Estimates, from a fitted model

At 300 K, Ho2ZrAs2 has an ML-estimated mean atomic volume of 22.3 Å³ per atom.